Estimates, from a fitted model

# ML-estimated highest zone-centre phonon frequency [cm^-1]; ML-estimated formation energy [eV/atom]; ML-estimated incompressibility [GPa]; ML-estimated elastic modulus [GPa]; ML-estimated volume per atom [Å³]
Rb2Nd2Ti3PbO11 = 825 -3.06 101 143 13.8
K2Cu(WO4)2 = 981 -2.10 54 69 15.1
Na2Cu(WO4)2 = 953 -2.06 71 88 12.5
Ag0.8Tl0.2GaS2 = 387 -0.65 53 53 22
Sr3NbO5F = 792 -3.32 98 131 15.1
Ca3Nd3Ga2P7 = 352 -1.29 66 96 23
CaY0.8La0.2GaO4 = 719 -3.20 120 138 13.9
SrMoO2 = 593 -2.38 126 177 13.9
K6SmBRu3O12 = 1026 -1.96 62 65 15.6
LiGe2Au (P-6m2) = 345 -0.21 71 64 17.9
K2S0.5O1.5 = 864 -1.66 25.5 29.5 22
MgSr(MoO4)2 = 939 -2.55 65 82 14.3
Zr1.0104Hf0.0097Si0.9709P0.0069Cr0.0004O4 = 1009 -3.53 232 274 10.8
CdNa4P2 = 338 -0.44 26.1 33.6 27
Ba2Cr2Fe2MoO11 = 830 -2.38 93 120 13.4
Li3AlTe3 = 387 -0.98 24.2 32.0 27
Si0.97Ge0.03 = 523 -0.06 94 148 20
tetragonal SrZnH4 (I41/a, tetragonal) = 1530 -0.37 34.8 58 12.5
Gd0.2Nd0.8RhIn5 = 201 -0.53 76 102 23
tetragonal AgGa0.5Al0.5S2 (I-42d, tetragonal) = 441 -0.78 69 58 21
AgTe4P3 = 331 0.01 33.1 41.8 26
Al3Ni3Sn4H7 = 1180 -0.12 72 91 12.6
Zr6Ag7H31 = 1879 -0.16 66 73 9.0
ZnK4O10 = 993 -0.99 33.1 35.1 15.8
K3PO8 = 1024 -1.45 33.7 35.6 14.5
K2Bi2Ti3O10 = 827 -2.53 87 125 13.2
SmZnO3 = 628 -2.76 158 165 12.1
RbAg4TaO5 = 753 -1.32 66 53 16.2
rhombohedral Ni3SO6 (R3, rhombohedral) = 1051 -1.41 119 148 10.5
LiBr0.1Cl0.9 = 235 -2.09 33.2 48.9 17.7
VIO = 593 -1.72 33.3 57 21
LaSnO3 = 625 -2.79 114 119 15.2